* melt-quenched amorphous Se₄₃Te₃₄Ge₂₃: ML-HSE06 (remark: a learned potential made the glass) estimated electronic gap not counting tail states 1.77 eV
* amorphous Y53Sc25Si22 oxide: ML-HSE06 (remark: a learned potential made the glass) estimated E_gap (incl. tail states) 5.33 eV
* melt-quenched amorphous SiO₂-Y₂O₃ (molar ratio 96.4:3.6): ML-r²SCAN (remark: a learned potential made the glass) estimated E_gap (incl. tail states) 5.12 eV
* melt-quenched amorphous Se₆₂Si₂₁Ga₁₇: ML-r²SCAN+D3 (remark: a learned potential made the glass) estimated electronic gap not counting tail states 2.11 eV
* amorphous Si27.7Sc4.9Ti2.5O59N5.8: ML-r²SCAN (remark: a learned potential made the glass) estimated E_gap (incl. tail states) 2.91 eV
* amorphous As15Ge6S37Se42: ML-HSE06 (remark: a learned potential made the glass) estimated electronic gap not counting tail states 2.54 eV
* melt-quenched amorphous SiO₂-Al₂O₃-SrO (molar ratio 57.5:19.8:22.8): ML-HSE06 (remark: a learned potential made the glass) estimated E_gap (incl. tail states) 5.50 eV
* amorphous Si87Mg13 oxide: ML-r²SCAN (remark: a learned potential made the glass) estimated E_gap (incl. tail states) 4.72 eV
* melt-quenched amorphous Se₇₉Sb₁₄Ga₇: ML-HSE06 (remark: a learned potential made the glass) estimated electronic gap not counting tail states 1.60 eV
* amorphous Si86Ta12Ti2 oxide: ML-HSE06 (remark: a learned potential made the glass) estimated E_gap (incl. tail states) 5.61 eV
* melt-quenched amorphous MgO-SiO₂ (molar ratio 74:26): ML-r²SCAN (remark: a learned potential made the glass) estimated E_gap (incl. tail states) 3.88 eV
* melt-quenched amorphous Te₃₇Ge₂₆S₂₆Sb₁₁: ML-r²SCAN+D3 (remark: a learned potential made the glass) estimated electronic gap not counting tail states 1.24 eV
* melt-quenched amorphous SiO₂-Al₂O₃ (molar ratio 88.9:11.1): ML-HSE06 (remark: a learned potential made the glass) estimated E_gap (incl. tail states) 6.10 eV
* melt-quenched amorphous Te₅₇Se₂₉Si₈Ge₆: ML-HSE06 (remark: a learned potential made the glass) estimated electronic gap not counting tail states 1.54 eV
* melt-quenched amorphous Se₆₅Ge₂₁As₁₄: ML-r²SCAN+D3 (remark: a learned potential made the glass) estimated electronic gap not counting tail states 1.78 eV
* melt-quenched amorphous Si₀.₉₇Ti₀.₀₃O₁.₅₆N₀.₃: ML-r²SCAN (remark: a learned potential made the glass) estimated E_gap (incl. tail states) 2.75 eV
* melt-quenched amorphous Si₀.₆₉Sc₀.₃₁O₁.₃N₀.₃₇: ML-r²SCAN (remark: a learned potential made the glass) estimated E_gap (incl. tail states) 3.34 eV
* amorphous Ge22Sb13Ga8Se57: ML-r²SCAN+D3 (remark: a learned potential made the glass) estimated electronic gap not counting tail states 1.61 eV
* melt-quenched amorphous SrO-SiO₂-TiO₂ (molar ratio 68:24:8): ML-r²SCAN (remark: a learned potential made the glass) estimated E_gap (incl. tail states) 3.57 eV
* amorphous Sb47Te53: ML-HSE06 (remark: a learned potential made the glass) estimated electronic gap not counting tail states 1.16 eV
* melt-quenched amorphous La₂O₃-MgO-Ta₂O₅ (molar ratio 42.7:47.3:9.9): ML-r²SCAN (remark: a learned potential made the glass) estimated E_gap (incl. tail states) 3.89 eV
* melt-quenched amorphous Al₀.₄₃Si₀.₃₇Y₀.₁Sc₀.₁O₀.₈₄N₀.₅₆: ML-r²SCAN (remark: a learned potential made the glass) estimated E_gap (incl. tail states) 3.17 eV
* amorphous Ge32Te21Se47: ML-HSE06 (remark: a learned potential made the glass) estimated electronic gap not counting tail states 1.75 eV
* melt-quenched amorphous Se₆₅S₂₀As₁₅: ML-r²SCAN+D3 (remark: a learned potential made the glass) estimated electronic gap not counting tail states 1.74 eV